{"formula": "1L PtS₂ in contact with Bi(0001)", "xc": "ML-r2SCAN+rVV10 with HSE06 band edges", "remark": "this method failed a lab check", "electron injection barrier [eV]": 0.48}
{"formula": "hexagonal GeC", "sg": "P6₃mc", "case": "N substituting for C (N(C))", "xc": "ML-r2SCAN with HSE06 band edges", "remark": "further charges may be stable", "(0/+) defect level above the top of the valence band [eV]": 2.63}
{"formula": "orthorhombic Ba₂V₆Cu₅O₂₁", "sg": "P2₁2₁2₁", "xc": "ML-r2SCAN+U", "predicted band gap [eV]": 0.54}
{"formula": "ferroelectric SrBi₂Nb₂O₉", "case": "W substituting for Nb (W(Nb)), under the most favorable growth conditions for the defect", "xc": "ML-r2SCAN with HSE06 band edges", "remark": "further charges may be stable", "formation energy (EF = Eg/2) [eV]": -0.90}
{"formula": "BaZrO₃(100) with an AlInN₂(010) [wurtzite (10-10)] overlayer, coincidence cell 2", "xc": "ML-r2SCAN+rVV10 with HSE06 band edges", "valence band offset (film relative to the substrate) [eV]": 1.00}
{"formula": "amorphous Al₂O₃–SiO₂–Ta₂O₅ (37.3 mol% Al₂O₃, 50.7 mol% SiO₂, 11.9 mol% Ta₂O₅)", "xc": "ML-r²SCAN", "remark": "a learned potential made the glass", "energy of formation (E_form) [eV atom⁻¹]": -3.01}
{"formula": "CaHfO₃–BiY₀.₅Al₀.₅O₃ heterointerface on SrTiO₃(001)", "xc": "an ML model of a dielectric-dependent hybrid + SOC", "remark": "this method failed a lab check", "valence band offset (first layer relative to the second layer) [eV]": -0.91}
{"formula": "orthorhombic Ca₂CuUS₅", "sg": "Cmc2₁", "xc": "ML-r²SCAN", "remark": "without LO-TO splitting", "highest Γ-point phonon frequency [1/cm]": 354}
{"formula": "monoclinic Hf₂Mn₂AgIr₆Pt₅", "sg": "P2₁", "case": "(104̄) slab", "xc": "an ML model of the study of adsorption in HSE06 (starting from r2SCAN+rVV10's structures)", "energy of hydrogen adsorption with the Heyd–Scuseria–Ernzerhof (HSE06) functional [eV]": -0.92}
{"formula": "monoclinic Lu₃Cu₅In₂O₁₀", "sg": "C2/m", "xc": "ML-HSE06", "ε∞": 4.34}
{"formula": "tetragonal ZrPdAg", "sg": "P4/nmm", "xc": "ML-r²SCAN", "bulk modulus [GPa]": 139}
{"formula": "triclinic C₁₀H₁₀CuN₂O₄", "sg": "P1̄", "case": "(011̄) slab, from the bulk band edges", "xc": "ML-r²SCAN", "ionization potential [eV]": 5.43}